ML-DFT-PBEsol gives the (100) surface of La3Ti9Fe9Ni3C4 in Fd-3m a surface energy of 2.00 J/m2.

ML-DFT (r2SCAN) gives a (010)-oriented surface of MgMnO4 in C2221 a surface energy of 0.46 J/m2.

ML-DFT (r2SCAN) predicts that a (010)-oriented surface of Ag2ZnSiTeS3 in Cm has a surface energy of 0.38 J/m2.

ML-DFT (r2SCAN) gives the (100) surface of LaB5C in P4mm a surface energy of 2.07 J/m2.

ML-DFT (r2SCAN) predicts that a (110)-oriented surface of Rb2TlRhCl6 in Fm-3m has a surface energy of 0.18 J/m2.

ML-DFT (r2SCAN) gives a (01-11)-oriented surface of HfTiAlN in P-3m1 a surface energy of 1.91 J/m2.

ML-DFT (r2SCAN) predicts that a (-111)-oriented surface of Y16WO19(SO3)7 in P1 has a surface energy of 0.73 J/m2.

ML-DFT (r2SCAN) predicts that a (100)-oriented surface of Hg3ZnTe4 in I-42m has a surface energy of 0.18 J/m2.